In place of calculations or measurements, all entries below give a machine-learned model's estimate of what the named method would yield. Some random noise has been added.

Entry for an interface holding Cr at a coverage of 0.67 ML between Sn(100) and rock salt-type HfN(001) (remark: not checked against measurements): surrogate r2SCAN work of separation = about 2.7 J/m2.
The relaxed work of separation obtained with surrogate r2SCAN for a layer of Cr(110) on a substrate of X2 oxyorthosilicate-type Y2SiO5(001) with F at an areal density of 9.7 nm^-2 sandwiched between them (remark: not checked against measurements) is 1.0 J/m².
The value we adopt for the surrogate r2SCAN work of separation after relaxation of Zr-ended aluminium diboride-type ZrB2(0001) covered first with an amount of N equivalent to 0.58 ML and then with Cu(111) (remark: not checked against measurements) is 2.06 J/m².
Density functional theory with surrogate r2SCAN puts the relaxed work of adhesion for the Pb(001)/LiNbO3(11-20) (lithium niobate structure) junction incorporating a sheet density of 9.8e14 H atoms per cm² (remark: not checked against measurements) at 0.19 J/m².
The relaxed separation work (lower of the values for leaving the impurity on the film or on the substrate) obtained with surrogate r2SCAN+rVV10 for a layer of Cu(111) on a substrate of baddeleyite-type ZrO2(-111) with N at a dose of 2.3e14 cm^-2 sandwiched between them (remark: this method failed a lab check: a work of adhesion's change between two substrates) is 1.35 J/m².
In this work, the separation energy per unit area (after relaxation, impurity kept on the side that minimizes the energy) for Ir(111)/ruthenium diboride-type RuB2(110) with 4.6 atoms of Zr per square nanometre between film and substrate (remark: this method has passed no lab check, and failed one on pairs that react) at the surrogate r2SCAN+rVV10 level is 3.8 J/m².
Method: surrogate r2SCAN; property: work of separation (relaxed, with the impurity staying on whichever surface gives the lower energy); structure: the Cu(001)/MoSi2(001) (molybdenum disilicide structure) interface after the addition of B at 11.7 atoms per nm² (remark: not checked against measurements); value: 2.5 J/m².
